formula  symmetry  case  method  remark  result
In0.125Ga0.875As/Si0.9375Sn0.0625 on Si0.5Ge0.5(001)  -  -  ML-HSE06+SOC  this method failed a lab check  hole barrier from the first layer into the second 0.25 eV
Zr9Ta4Pt(21-30) surface  P6_3/mmc  -  ML-r²SCAN  -  surface energy 1.99 J/m2
Cu3Co2  I4/mmm  -  ML-r²SCAN  -  shear modulus 70 GPa
interface of In0.1875Ga0.8125As0.6875Sb0.3125 with GaP, coherently strained to (001)-oriented Al0.75Ga0.25P  -  -  ML-HSE06+SOC  this method failed a lab check  electron barrier from the first layer into the second 0.34 eV
Zr5ScN4  I4/m  neutral V(N), N-rich growth conditions  ML-r²SCAN  -  formation energy 4.10 eV
Ga2AlP3HCl(201) surface  C2/m  -  ML-r2SCAN+rVV10  -  surface energy 0.43 J/m2
SiO2-HfO2-Y2O3 glass (37.1 mol% HfO2 and 12.4 mol% Y2O3, balance SiO2)  -  -  ML-r2SCAN+rVV10  a learned potential made the glass  Young's modulus 97 GPa
ordered RbLiSe0.5S0.5  P-6m2  -  ML-HSE  -  formation energy -1.28 eV/atom
monolayer TiS3 supported on RuAl(110)  -  -  ML-r2SCAN+rVV10 with HSE06 band edges  this method failed a lab check  electron barrier 0.04 eV
Cs4Y2PdF12  I41/amd  -  ML-r2SCAN+U and HSE06  -  static dielectric constant 7.9
Tb2MgSeS3  I-42d  S(Tb), in the growth limit that most favours this defect  ML-r2SCAN with HSE06 band edges  further charges may be stable  formation energy with Fermi level in mid gap 2.22 eV
K4Nb2O7  C2/m  -  ML-r2SCAN+rVV10, quasi-harmonic to first order  -  mean linear thermal expansion at 300 K by r2SCAN 19.0 10⁻⁶/K
hexagonal MoTe2(0001) with an orthorhombic SiSe2(100) overlayer  -  -  ML-r2SCAN+rVV10  this method failed a lab check  work of separation 0.20 J/m²
La2W3S12  C2/c  -  ML-r²SCAN  -  shear modulus 12.2 GPa
SiO2  P21/c  Si on O's site  ML-DD-RSH-CAM  further charges may be stable  transition level above valence band (+1/0) 5.14 eV
amorphous B1O1.09Sb0.27 on GaAs  -  -  ML-r2SCAN with hybrid band edges  a learned potential made the glass; this method failed a lab check  electron barrier 2.60 eV
ordered Si0.25Ge0.75O2  Immm  V(O), in the growth limit that most favours this defect  ML-r2SCAN with HSE06 band edges  further charges may be stable  formation energy with Fermi level in mid gap 1.25 eV
S71Si23Sb6 glass  -  -  ML-HSE  a learned potential made the glass  predicted gap without tail states 3.23 eV
Mo2NbV3(AsO4)6  P1  -  ML-r2SCAN+U  -  shear modulus 40.1 GPa
KZn4(AsS4)3  Pccn  -  ML-r²SCAN  -  predicted band gap 2.18 eV
GdAuGe2(130) surface  Immm  -  ML-r²SCAN  -  surface energy 0.84 J/m2
ordered Mg0.5Hg1.5As3O9Br  P-1  -  ML-r2SCAN+rVV10  -  predicted band gap 1.68 eV
Si0.51Y0.4Al0.09O0.4N0.9 glass  -  -  ML-r2SCAN with HSE06's shift  a learned potential made the glass; this method failed a lab check  predicted Tauc gap 4.01 eV
cubic Cu(100)/orthorhombic SrSnO3(001) stack  -  -  ML-r2SCAN+rVV10 with HSE06 band edges  this method failed a lab check  electron barrier 0.30 eV